Machine-learning estimates, not calculations

Task: estimate the ML-r2SCAN+rVV10 result for hexagonal FeSn(0001) on top of cubic PdCu<sub>3</sub>(110).
Answer: work per unit area to separate the interface into two free surfaces 3 J/m²

Task: estimate the ML-r2SCAN+rVV10 result for P6/mmm MgB2(10-10) on Cmce KO(110) (remark: this method failed a lab check: work of separation).
Answer: work per unit area to separate the interface into two free surfaces 2.1 J/m²

Task: estimate the ML-r2SCAN+rVV10 result for hexagonal TaB<sub>2</sub>(0001) on top of cubic LaPd<sub>3</sub>(111).
Answer: work per unit area to separate the interface into two free surfaces 4 J/m²

Task: estimate the ML-r2SCAN+rVV10 result for tetragonal CuGaS<sub>2</sub>(101) on top of α-Ge<sub>3</sub>N<sub>4</sub>(10-10).
Answer: work per unit area to separate the interface into two free surfaces 1.4 J/m²

Task: estimate the ML-r2SCAN+rVV10 result for P6/mmm ThIr5(11-21) on Fm-3m Pd(110).
Answer: work per unit area to separate the interface into two free surfaces 4.2 J/m²

Q: What does ML-r2SCAN+rVV10 give for R-3 Mo3Te4(01-12) on P4/nmm LaCuOSe(102) (remark: this method failed a lab check: work of separation)?
A: The work per unit area to separate the interface into two free surfaces is 0.5 J/m².

Q: What does ML-r2SCAN+rVV10 give for tetragonal HfH<sub>2</sub>(101) on top of tetragonal Cu<sub>2</sub>WS<sub>4</sub>(001) (remark: this method failed a lab check: work of separation)?
A: The work per unit area to separate the interface into two free surfaces is 0.8 J/m².

Task: estimate the ML-r2SCAN+rVV10 result for hexagonal Nb<sub>2</sub>GaC(0001) on top of B2 PrHg(100).
Answer: work per unit area to separate the interface into two free surfaces 3.1 J/m²

Q: What does ML-r2SCAN+rVV10 give for Mo(110)/RhSi(110) (FeSi structure) (remark: this method has passed no lab check, and failed one on pairs that react)?
A: The reversible work per unit area to separate the interface into two free surfaces is 4 J/m².

Task: estimate the ML-r2SCAN+rVV10 result for Im-3m W(110) on P6/mmm ThIr5(10-10).
Answer: work per unit area to separate the interface into two free surfaces 5.2 J/m²

Q: What does ML-r2SCAN+rVV10 give for β-Co(111) on top of tetragonal Zr<sub>3</sub>Te(101)?
A: The work per unit area to separate the interface into two free surfaces is 3 J/m².

Q: What does ML-r2SCAN+rVV10 give for tetragonal CuInS<sub>2</sub>(101) on top of trigonal MgBr<sub>2</sub>(0001)?
A: The work per unit area to separate the interface into two free surfaces is 0.2 J/m².

Task: estimate the ML-r2SCAN+rVV10 result for Pm-3m LiTl(110) on I4/mmm Pt2Si(101).
Answer: work per unit area to separate the interface into two free surfaces 2.2 J/m²

Q: What does ML-r2SCAN+rVV10 give for I41/amd BaCu2O2(001) on Fm-3m KH(100)?
A: The work per unit area to separate the interface into two free surfaces is 1.2 J/m².

Task: estimate the ML-r2SCAN+rVV10 result for α-GaGeTe(0001) on top of trigonal Mg<sub>3</sub>Sb<sub>2</sub>(10-11).
Answer: work per unit area to separate the interface into two free surfaces 0.3 J/m²

Q: What does ML-r2SCAN+rVV10 give for Cmcm YGe3(010) on Pm-3m SrTiO3(100) (remark: this method failed a lab check: work of separation)?
A: The work per unit area to separate the interface into two free surfaces is 3.2 J/m².

Q: What does ML-r2SCAN+rVV10 give for hexagonal Mo<sub>2</sub>GaC(0001) on top of MgCu2-type YPt<sub>2</sub>(111)?
A: The work per unit area to separate the interface into two free surfaces is 4.5 J/m².

Q: What does ML-r2SCAN+rVV10 give for rhombohedral TiNb<sub>3</sub>O<sub>6</sub>(10-11) on top of chalcopyrite MgGeP<sub>2</sub>(110)?
A: The work per unit area to separate the interface into two free surfaces is 1.2 J/m².

Task: estimate the ML-r2SCAN+rVV10 result for Fm-3m Al(110) on C2/m MgV2O6(001) (remark: this method failed a lab check: work of separation).
Answer: work per unit area to separate the interface into two free surfaces 1.1 J/m²

Q: What does ML-r2SCAN+rVV10 give for monoclinic MoTe<sub>2</sub>(001) on top of body-centered cubic Mo(100)?
A: The work per unit area to separate the interface into two free surfaces is 2.2 J/m².

Q: What does ML-r2SCAN+rVV10 give for Be(0001) on WO2(100) (tugarinovite structure) (remark: this method has passed no lab check, and failed one on pairs that react)?
A: The reversible work per unit area to separate the interface into two free surfaces is 1.6 J/m².

Q: What does ML-r2SCAN+rVV10 give for face-centered cubic Pd(110) on top of cubic AuZn(111)?
A: The work per unit area to separate the interface into two free surfaces is 3.9 J/m².

Q: What does ML-r2SCAN+rVV10 give for tetragonal Ta<sub>2</sub>B(101) on top of orthorhombic V<sub>6</sub>Si<sub>5</sub>(110)?
A: The work per unit area to separate the interface into two free surfaces is 4.8 J/m².

Q: What does ML-r2SCAN+rVV10 give for cubic ScSe(100) on top of PuBr3-type DyCl<sub>3</sub>(001) (remark: this method failed a lab check: work of separation)?
A: The work per unit area to separate the interface into two free surfaces is 0.8 J/m².